Properties predicted by machine learning for known or invented materials (not first-principles results)

OTi5N6(131) [C2/m, monoclinic] was studied in an ML model of the study of adsorption in HSE06+D4 (starting from r2SCAN's structures), where its adsorption energy of O by HSE06+D4 equals 1.51 eV.